Machine-learning estimates, not calculations

4H-SiC in P63mc, N on C's site next to Zr on C's site by surrogate HSE06 -> binding energy evaluated at the valence band's top -0.36 eV
monoclinic HfO2, 1NN complex of substitutional Zr on the Hf site with substitutional Cu on the Hf site by ML-estimated HSE06 -> binding energy in the neutral charge state 0.09 eV
α-quartz SiO2 in P3221, silver replacing a silicon atom next to a phosphorus atom occupying a silicon site by ML-predicted HSE06 -> binding energy with the Fermi level at the conduction band's bottom -0.39 eV
β-Si3N4, Fe on Si's site next to Hf on Si's site by ML-HSE06 -> pair binding energy for a Fermi level at the conduction band's bottom -1.13 eV
β-Ga2O3, nearest-neighbour pair of the Si_O substitutional defect and Sb substituting for Ga by ML-HSE06 -> E_B (neutral) 2.17 eV
cuprite Cu2O, substitutional Ga on the Cu site next to a vacancy left by a missing Cu atom by ML-predicted HSE06 -> binding energy of the 0 complex 0.89 eV
rutile SnO2, first-neighbour pair formed by the I-on-O substitution and the O monovacancy by ML-predicted HSE06 -> fixed-charge binding energy for I_O(+1) + v_O(+2) → I_O–v_O(+3) 0.06 eV
θ-Al2O3, Ag at an Al site next to a Ga_Al substitution by estimated HSE06 -> binding energy (positive if they attract) (Ag_Al(+1) + Ga_Al(0) → Ag_Al–Ga_Al(+1)) -0.01 eV
HfZrO4 in Pc, single O interstitial adjacent to Y at a site normally held by Hf, an ordered alloy by surrogate HSE06 -> binding energy (positive if they attract) (Y_Hf(0) + O_i(+2) → Y_Hf–O_i(+2)) 0.67 eV
diamond cubic Si in Fd-3m, F on Si's site next to a vacancy of Si by surrogate HSE06 -> fixed-charge binding energy (q = -1) 3.1 eV
wurtzite GaN, Cl_N-Be_i pair by ML-predicted HSE06 -> pair binding energy at total charge +2 0.31 eV
wurtzite BeO, interstitial Cr next to interstitial O by ML-HSE06 -> reaction energy gain for Cr_i(0) + O_i(-2) → Cr_i–O_i(-2) 1.34 eV
wurtzite AlN, nearest-neighbor pair of a Ga_N substitution and substitutional Fe on the Al sublattice by ML-predicted HSE06 -> binding energy for Fe_Al(0) + Ga_N(+1) → Fe_Al–Ga_N(+1) 1.56 eV
crystalline InGaZnO4, with Ga and Zn ordered in rows, Hf on Zn's site next to Ti on Zn's site by surrogate HSE06 -> pair binding energy for a Fermi level at the conduction band's bottom -0.71 eV
germanium, vanadium in an interstitial position neighboring a substitutional N impurity by estimated HSE06 -> association energy ((N$_{\mathrm{Ge}}$–vanadium$_{\mathrm{i}}$) (q = +1) formed from N$_{\mathrm{Ge}}$ (q = 0) + vanadium$_{\mathrm{i}}$ (q = +1), positive = bound) 1.72 eV
monoclinic ZrO₂, complex of a vanadium interstitial defect and a silicon atom occupying a zirconium lattice site by ML-HSE06 -> E_b for (Si_Zr–vanadiumᵢ)• formed from Si_Zr× + vanadiumᵢ• (energy released on pairing) 1.14 eV